Surrogate-model predictions for real and hypothetical materials:

Formula  Symmetry  Method  Volume-specific absorption cross-section σ_abs/V of a small sphere in H₂O (700–1350 nm) [μm²/μm³]
orthorhombic Ba₃Pd₆Mg₅  Immm, no. 71  ML-DFT-r2SCAN  6.31
orthorhombic Mn₂Pt₃Cu₃  Pmmm, no. 47  ML-DFT-r2SCAN  4.00
orthorhombic Y₉Ta₈Zn₃Ge₁₁  Immm, no. 71  ML-DFT-r2SCAN  5.08
orthorhombic Sc₃Ge₂Si₃  Cmcm, no. 63  ML-DFT-r2SCAN  4.46
orthorhombic Ir₅Zn₃  Cmmm, no. 65  ML-DFT-r2SCAN  2.99
tetragonal Ca₃Zn₂Fe₇Cu₄Au  P4mm, no. 99  ML-DFT-r2SCAN  5.08
cubic Hf₃Zr₃RuPt₂  P4̄3m, no. 215  ML-DFT-r2SCAN  4.66
tetragonal LaY₂ScN  P4/mmm, no. 123  ML-DFT-r2SCAN  6.88
orthorhombic ScPtAl₄Mg₂  Cmmm, no. 65  ML-DFT-r2SCAN  4.58
orthorhombic PrAgAl  Pnma, no. 62  ML-DFT-r2SCAN  5.85
trigonal Mg₃Ni₄SnPt₄  P321, no. 150  ML-DFT-r2SCAN  4.38
Ba2Au4Si3Bi  P-4m2  ML-DFT-r2SCAN  7.57
SrZn6Si2  P4/mmm  ML-DFT-r2SCAN  4.10
Sr3Pt4Cd7  Immm  ML-DFT-r2SCAN  5.08
rhombohedral La₅Fe₃SiAs₄Se₄  R3m, no. 160  ML-r²SCAN+rVV10  4.82
trigonal HfZrCu₂Sn₄  P3̄m1, no. 164  ML-DFT-r2SCAN  4.61
tetragonal Y₃Fe₂Pd  P4/mmm, no. 123  ML-DFT-r2SCAN  6.34
rhombohedral Rh₂PdSi₄  R3̄m, no. 166  ML-DFT-r2SCAN  6.32
Pa2Ti2SbAs3  Cm  ML-DFT-r2SCAN  6.06
Sr2Zn2GaAg  I4/m  ML-DFT-r2SCAN  5.11
triclinic AlCo₂Sb₂Pt₁₂Rh₈  P1̄, no. 2  ML-DFT-r2SCAN  2.91
cubic TaMnCoRu  F4̄3m, no. 216  ML-DFT-r2SCAN  3.56
orthorhombic La₃Rh₂Pt  Pnma, no. 62  ML-DFT-r2SCAN  4.84
monoclinic BaMg₇Pa₂Zn₅Ni₆  C2/m, no. 12  ML-DFT-r2SCAN  4.60